Surrogate-model predictions

CsF(100) (Fm3̄m) with a Pt₂Si(112) (I4/mmm) overlayer by ML-estimated r2SCAN+rVV10 (remark: this method failed a lab check: work of separation) -> W_sep 0.4 J/m2